Estimated by a model fitted to DFT

formula	symmetry	system	theory	remark	result
4H-SiC	-	Mg_Si-Ru_C pair	ML-predicted HSE06	shallow levels aren't counted	thermodynamic +1/0 level above the valence band 1.42 eV
wurtzite AlN	-	first-neighbour pair formed by substitutional Sn on the Al site and a single Ta atom replacing Al	ML-predicted HSE06	shallow levels aren't counted	E(+1/0) − E_VBM 3.84 eV
m-HfO2	-	1NN complex of a single Ag atom replacing Hf with O at a site normally held by Hf	ML-estimated HSE06	shallow levels aren't counted	0/-1 ionization level above the VBM 1.45 eV
bixbyite In2O3	-	complex of a Mo atom occupying an In site and S on the O site	ML-estimated HSE06	shallow levels aren't counted	+7/+5 level, VBM-referenced 0.02 eV
bixbyite Y2O3	-	Zr substituting for Y paired with a Ni atom at an interstitial site	ML-HSE06	shallow levels aren't counted	(0/-1) level measured from the valence band maximum 5.13 eV
monoclinic ZrO2	P21/c	nearest-neighbor pair of an extra, interstitial sodium atom and a lithium interstitial	estimated HSE06	shallow levels aren't counted	ε(+2/0) above the valence band maximum 4.79 eV
α-Al2O3	-	complex of a Sn_Al substitution and Sn at an Al site	estimated HSE06	shallow levels aren't counted	position of the 0/-2 level above the VBM 6.24 eV
β-Ga2O3	-	Te at an O site beside Mo in place of one Ga atom	ML-predicted HSE06	shallow levels aren't counted	ε(+2/+1) referenced to the valence band edge 2.02 eV
wurtzite GaN	-	Fe at an interstitial site directly beside a single Mn atom replacing Ga	estimated HSE06	shallow levels aren't counted	+1/0 charge-state transition energy above the VBM 1.36 eV
bulk 2H-MoS2	-	nearest-neighbour configuration of a single Nb atom replacing Mo and substitutional F on the S site	ML-HSE06	shallow levels aren't counted	ε(0/-1) − E_V 1.08 eV
fluorite CaF2	-	B on Ca's site next to a vacancy of Ca	ML-predicted HSE06	shallow levels aren't counted	position of the +2/+1 level above the VBM 0.8 eV
zinc-blende AlAs	-	C on As's site next to Ca on Al's site	ML-HSE06	shallow levels aren't counted	ε(-1/-2) − E_V 0.84 eV
diamond cubic Si	Fd-3m	S on Si's site next to interstitial vanadium (V, which isn't a vacancy)	ML-predicted HSE06	shallow levels aren't counted	(0/1+) CTL above the VBM 0.92 eV
HfZrO4	Pc	V_Zr vacancy next to an O interstitial, an ordered alloy	ML-predicted HSE06	shallow levels aren't counted	transition level above valence band (+2/0) 1.04 eV
α-quartz SiO2	-	Sn_Si-Sr_Si complex	estimated HSE06	shallow levels aren't counted	0/-1 level, VBM-referenced 2.8 eV
β-Si3N4	P63/m	Zr on Si's site next to interstitial vanadium (V, which isn't a vacancy)	ML-predicted HSE	shallow levels aren't counted	(2+/+) charge transition level above the VBM 2.08 eV
quartz-type GeO2	-	nearest-neighbour configuration of Ti on the Ge sublattice and an extra F atom between lattice sites	ML-estimated HSE06	shallow levels aren't counted	E(0/-1) − E_VBM 1.88 eV
periclase (MgO)	-	complex of the O-on-Mg substitution and a single Se atom replacing O at nearest-neighbour separation	ML-predicted HSE06	shallow levels aren't counted	-2/-3 thermodynamic level (from VBM) 6.07 eV